ML estimates for possibly hypothetical materials.

In<sub>0.125</sub>Ga<sub>0.875</sub>As<sub>0.9375</sub>P<sub>0.0625</sub>/GaAsP (P content 68.75%) heterostructure, (001) orientation, at the in-plane lattice constant of In<sub>0.6875</sub>Ga<sub>0.3125</sub>P by ML-HSE06 + SOC -> estimated first layer's gap 1.03 eV
Si<sub>0.875</sub>Ge<sub>0.0625</sub>Sn<sub>0.0625</sub>/MgS heterostructure, (001) orientation, at the in-plane lattice constant of Ge by ML-HSE06 + SOC -> estimated first layer's gap 0.77 eV
InGaSb (In content 18.75%)/InP heterostructure, (001) orientation, at the in-plane lattice constant of In<sub>0.625</sub>Al<sub>0.375</sub>Sb by ML-HSE06 + SOC -> estimated first layer's gap 0.174 eV
HgZnSe (Hg content 18.75%)/InAlP (In content 50%) heterostructure, (110) orientation, at the in-plane lattice constant of Ge by ML-HSE06 + SOC -> estimated first layer's gap 1.67 eV
In0.25Al0.4375Ga0.3125N/Al0.5625Ga0.4375N on AlN(0001) by ML-HSE06 + SOC -> estimated first layer's gap 2.94 eV
ZnCdSe (Zn content 25%)/In<sub>0.75</sub>Al<sub>0.25</sub>As<sub>0.125</sub>P<sub>0.875</sub> heterostructure, (001) orientation, at the in-plane lattice constant of InP by ML-HSE06 + SOC -> estimated first layer's gap 1.48 eV
In0.625Ga0.375As0.875P0.125/AlAs0.5Sb0.5 on InP(001) by ML-HSE06 + SOC -> estimated first layer's gap 0.64 eV
AlAsP (P content 25%)/AlAs heterostructure, (001) orientation, at the in-plane lattice constant of Al<sub>0.4375</sub>Ga<sub>0.5625</sub>As by ML-HSE06 + SOC -> estimated first layer's gap 1.94 eV
Ge/ZnCdS (Zn content 18.75%) heterostructure, (110) orientation, at the in-plane lattice constant of Si by ML-HSE06 + SOC -> estimated first layer's gap 0.391 eV
InGaAs (In content 43.75%)/In<sub>0.25</sub>Al<sub>0.75</sub>As<sub>0.5625</sub>Sb<sub>0.4375</sub> heterostructure, (001) orientation, at the in-plane lattice constant of GaAs by ML-HSE06 + SOC -> estimated first layer's gap 0.79 eV
Cd<sub>0.4375</sub>Mg<sub>0.5625</sub>Se<sub>0.625</sub>Te<sub>0.375</sub>/In<sub>0.875</sub>Al<sub>0.125</sub>As<sub>0.875</sub>Sb<sub>0.125</sub> heterostructure, (001) orientation, at the in-plane lattice constant of GaSb by ML-HSE06 + SOC -> estimated first layer's gap 2.00 eV
In0.125Ga0.875P/Al0.875Ga0.125As0.875Sb0.125 on GaAs(001) by ML-HSE06 + SOC -> estimated first layer's gap 1.76 eV